Rough figures, taken from calculations and perturbed at random

With approximate hybrid DFT (HSE06), we obtain for the Sn_Ga-Sn_Ga associate in wurtzite GaN [P6₃mc, hexagonal] a binding energy (positive if bound) for Sn_Ga¹⁺ + Sn_Ga¹⁺ + e⁻ → (Sn_Ga–Sn_Ga)¹⁺ of -0.47 eV.